largely disordered Zn on amorphous Al2O3 by ML-DFT (r2SCAN) (remark: a learned potential made the glass; this method failed a lab check) => effective work function 4.0 eV
crystalline HfMoC₂ on an a-HfO₂ substrate by ML-DFT (r2SCAN) (remark: a learned potential made the glass; this method failed a lab check) => effective work function 4.1 eV
crystalline Zr3WC4 on amorphous HfSiO4 with 4.5 O/nm² between them by ML-DFT (r2SCAN) (remark: a learned potential made the glass; this method failed a lab check) => effective work function 4.0 eV
crystalline ReBe on an a-ZrO₂ substrate, with 4.5 O/nm² at the interface by ML-DFT (r2SCAN) (remark: a learned potential made the glass; this method failed a lab check) => effective work function 4.2 eV
WLa on an a-ZrO₂ substrate by ML-DFT (r2SCAN) (remark: a learned potential made the glass; this method failed a lab check) => effective work function 3.6 eV
Sr₃Ru on an a-HfO₂ substrate, with 4.5 O/nm² at the interface by ML-DFT (r2SCAN) (remark: a learned potential made the glass; this method failed a lab check) => effective work function 3.3 eV
crystalline TiAlN2 on amorphous Al2O3 by ML-DFT (r2SCAN) (remark: a learned potential made the glass; this method failed a lab check) => effective work function 3.1 eV
largely disordered AgPb on an a-ZrO₂ substrate, with 2 O/nm² at the interface by ML-DFT (r2SCAN) (remark: a learned potential made the glass; this method failed a lab check) => effective work function 4.5 eV
Co3Pd on amorphous HfO2 by ML-DFT (r2SCAN) (remark: a learned potential made the glass; this method failed a lab check) => effective work function 4.4 eV
crystalline MoTaN₂ on an a-Al₂O₃ substrate by ML-DFT (r2SCAN) (remark: a learned potential made the glass; this method failed a lab check) => effective work function 4.9 eV
Ni₃Ir on an a-ZrO₂ substrate by ML-DFT (r2SCAN) (remark: a learned potential made the glass; this method failed a lab check) => effective work function 4.5 eV
N₃Cd on an a-HfO₂ substrate by ML-DFT (r2SCAN) (remark: a learned potential made the glass; this method failed a lab check) => effective work function 4.0 eV
largely disordered LuNb on an a-HfO₂ substrate by ML-DFT (r2SCAN) (remark: a learned potential made the glass; this method failed a lab check) => effective work function 3.4 eV
ZrBa on an a-HfO₂ substrate by ML-DFT (r2SCAN) (remark: a learned potential made the glass; this method failed a lab check) => effective work function 3.3 eV
crystalline Mo₃ZrN₄ on an a-HfSiO₄ substrate, with 4.5 O/nm² at the interface by ML-DFT (r2SCAN) (remark: a learned potential made the glass; this method failed a lab check) => effective work function 5.2 eV
CoZn on an a-Al₂O₃ substrate by ML-DFT (r2SCAN) (remark: a learned potential made the glass; this method failed a lab check) => effective work function 3.8 eV
crystalline V₃MoN₄ on an a-HfO₂ substrate, with 4.5 O/nm² at the interface by ML-DFT (r2SCAN) (remark: a learned potential made the glass; this method failed a lab check) => effective work function 5.3 eV
Ag₃Zr on an a-HfSiO₄ substrate, with 4.5 O/nm² at the interface by ML-DFT (r2SCAN) (remark: a learned potential made the glass; this method failed a lab check) => effective work function 4.6 eV
crystalline Ta3Pd on amorphous HfSiO4 by ML-DFT (r2SCAN) (remark: a learned potential made the glass; this method failed a lab check) => effective work function 4.2 eV
crystalline Cr3Be on amorphous ZrO2 by ML-DFT (r2SCAN) (remark: a learned potential made the glass; this method failed a lab check) => effective work function 3.9 eV
Ti₃Ir on an a-HfSiO₄ substrate, with 2 O/nm² at the interface by ML-DFT (r2SCAN) (remark: a learned potential made the glass; this method failed a lab check) => effective work function 4.0 eV
Ta₃Ag on an a-HfO₂ substrate by ML-DFT (r2SCAN) (remark: a learned potential made the glass; this method failed a lab check) => effective work function 3.7 eV
crystalline ZrCdN₂ on an a-HfO₂ substrate by ML-DFT (r2SCAN) (remark: a learned potential made the glass; this method failed a lab check) => effective work function 4.0 eV
crystalline AgY on amorphous HfO2 with 7 O/nm² between them by ML-DFT (r2SCAN) (remark: a learned potential made the glass; this method failed a lab check) => effective work function 3.5 eV